formula	space group	method	compression modulus [GPa]
orthorhombic AlAsBeCsSb	Imm2	ML-r2SCAN+rVV10	36.7
cubic Al2PdRu	Fm-3m	ML-r²SCAN	201
tetragonal PdRh4Zn5	P4/mmm	ML-r²SCAN	188
tetragonal B2CoRhTa	P-4	ML-r²SCAN	292
tetragonal Co12ErFe10Si13	I4/mmm	ML-r²SCAN	202
Nb9Bi13AsCl9O39	P-1	ML-r²SCAN	56
monoclinic AuClF3HTh	Pm	ML-r²SCAN	40.9
Ba2Ca14Fe48CuIr7	Cm	ML-r²SCAN	78
orthorhombic Al2O4V	Imma	ML-r2SCAN+rVV10	220
trigonal CsGaO8Se2	P-3	ML-r2SCAN+U	28.9
orthorhombic AgCs4Na3Ta16Te12	Fmmm	ML-r²SCAN	25.9
Tl4CdBr6	P4/mnc	ML-r2SCAN+rVV10	23.4